These calculated values have been blurred a little, so none is exact

approximate HSE06 run on wurtzite ZnO (P63mc), Sn on Zn's site next to Sn on Zn's site (remark: Sn_Zn–Sn_Zn(+4) may not be converged) finished: E_bind (energy cost of separating the pair) for p-type limit, EF = Ev = -1.13 eV